Surrogate-model predictions

Pm-3m ScPd3(100) on I41/amd YSi2(101) by ML-predicted r2SCAN+rVV10 => work of separation 3.33 J/m²
Rh(001) on Ru-terminated RuSi(111) (caesium chloride type) by ML-predicted r2SCAN+rVV10 (remark: this method has passed no lab check, and failed one on pairs that react) => work of separation 4.11 J/m²
P6/mmm AlB2(0001) on P-3m1 SrMg2N2(0001) by ML-predicted r2SCAN+rVV10 (remark: this method failed a lab check: work of separation) => work of separation 1.34 J/m²
B2 TbMg(110) on a cubic ScSe(100) substrate by ML-predicted r2SCAN+rVV10 => work of separation 1.45 J/m²
hexagonal LaCu<sub>2</sub>(0001) on a TiSi<sub>2</sub>(111) (Fddd) substrate by ML-predicted r2SCAN+rVV10 => work of separation 2.87 J/m²
CsCl-type TmTl(111) on a hexagonal WS<sub>2</sub>(0001) substrate by ML-predicted r2SCAN+rVV10 (remark: this method failed a lab check: work of separation) => work of separation 1.31 J/m²
hexagonal WN(10-10) on an orthorhombic PdSi(111) substrate by ML-predicted r2SCAN+rVV10 => work of separation 1.46 J/m²
hexagonal NbB<sub>2</sub>(0001) on a zinc-blende ZnTe(111)B substrate by ML-predicted r2SCAN+rVV10 (remark: this method failed a lab check: work of separation) => work of separation 2.45 J/m²